# Approximate values from a learned model

## Sc₂PN [P4/nmm]
ML-r²SCAN results
ε2^inter(3 eV): 10.4

## NiGe₂Pd₃ [P4/mmm]
ML-r²SCAN results
ε2^inter(3 eV): 11.9

## RhPtIn₂Mg₂ [P6̄m2]
ML-r²SCAN results
ε2^inter(3 eV): 10.3

## FeGa₂MgLa [R3m]
ML-r²SCAN results
ε2^inter(3 eV): 14.6

## BiScThAs [R3̄m]
ML-r2SCAN+rVV10 results
ε2^inter(3 eV): 13.8

## Ba2Sc4As3O2 [I4/mmm]
ML-r²SCAN results
ε2^inter(3 eV): 6.21

## BeCu₃S₄ [I4̄2m]
ML-r²SCAN results
ε2^inter(3 eV): 0.86

## Zn₂IrTh [Cmcm]
ML-r²SCAN results
ε2^inter(3 eV): 14.9